These calculated values have been blurred a little, so none is exact.

Note on the Si0.5Ge0.5/Si(001) heterojunction with Sn on an interfacial Ge or Si site (sheet concentration of 1.69×10¹⁴ atoms/cm²) (remark: the alloy is an ordered stand-in): interface segregation energy with respect to a bulk-like site in Si0.5Ge0.5 with approximate r2SCAN is -0.1 eV.
In approximate r2SCAN, the interface segregation energy with respect to a bulk-like site in AlAs associated with interfacial Mg occupying Al or Ga lattice sites in the AlAs/GaAs(001) heterostructure (sheet concentration of 0.78×10¹⁴ atoms/cm²) is -0.2 eV.
Method: approximate r2SCAN; property: E_seg (from bulk Si); structure: Bi substituting for Ge or Si at the Si/Si0.75Ge0.25(001) interface (sheet concentration of 1.66×10¹⁴ atoms/cm²) (remark: the alloy is an ordered stand-in); value: -0.07 eV.
The predicted interface segregation energy with respect to a bulk-like site in In0.5Ga0.5As for Cd in place of Al, Ga or In at the interface of In0.5Al0.5As on In0.5Ga0.5As(001) (1.44×10¹⁴ per cm²), using approximate r2SCAN, is about 0.02 eV.
